Within ML-r2SCAN, La6Rh5Cu (Cmmm) is found to have an elastic constant (C12) of 68 GPa.
Within ML-r2SCAN, tetragonal SnAg₂Sc (P4/mmm) is found to have an elastic constant (C12) of 73 GPa.
tetragonal ScZnNi₂Hf (I4̄m2) was studied in ML-r2SCAN, where its elastic constant (C12) equals 117 GPa.
LaYGa2Pd2 (C2/m) was studied in ML-r2SCAN, where its elastic constant (C12) equals 73 GPa.
Within ML-r2SCAN+rVV10 and r2SCAN, Fr2Hg3I8 (Pmn21) is found to have an elastic constant (C12) of 8 GPa.
Within ML-r2SCAN, orthorhombic Sc₂Ge₂Zn (Immm) is found to have an elastic constant (C12) of 62 GPa.
Within ML-r2SCAN, orthorhombic InReFe₂ (Cmcm) is found to have an elastic constant (C12) of 111 GPa.
rhombohedral PbC₂S₂O₆F₆ (R3̄) was studied in ML-r2SCAN+rVV10, where its elastic constant (C12) equals 8 GPa.
orthorhombic EuSbO₂Cl (Cmcm) was studied in ML-r2SCAN, where its elastic constant (C12) equals 29 GPa.
triclinic CoCd₂Cs₂FrF₉ (P1̄) was studied in ML-r2SCAN+U, where its elastic constant (C12) equals 39 GPa.
Within ML-r2SCAN, tetragonal La₆CrSb (P4/mmm) is found to have an elastic constant (C12) of 25 GPa.
Within ML-r2SCAN, Y4AuTe2S (P2/m) is found to have an elastic constant (C12) of 41 GPa.